1. Ca2CuIn in I4/mcm, neutral Cu vacancy, Cu-rich: ML-r2SCAN formation energy 0.34 eV
2. Sc4LaIn3 in P4/mmm, neutral Sc vacancy, Sc-rich: ML-r2SCAN formation energy 1.05 eV
3. C2H6BaBr8O4 in C2/c, neutral missing H atom, H-rich: ML-r²SCAN+rVV10 formation energy 2.11 eV
4. Ir9CoCr2 in P4/mmm, neutral missing Ir atom, Ir-rich: ML-r2SCAN formation energy 2.14 eV
5. Y3PS3 in R3c, neutral missing S atom, S-rich: ML-r2SCAN formation energy 4.37 eV
6. Cr2CO4 in Fddd, neutral missing Cr atom, Cr-rich: ML-r²SCAN+U formation energy 3.61 eV
7. Nd3Co6Pt2 in Im-3m, neutral Co vacancy, Co-rich: ML-r2SCAN formation energy 0.75 eV
8. CrCa2TeO8 in I-4, neutral missing O atom, O-rich: ML-r2SCAN formation energy 1.80 eV